Approximate values from a learned model for known or invented materials (not first-principles results)

- NbRu4Ga3 [Im-3m]: ML-r2SCAN meta-GGA R at the reflectance dip 45 %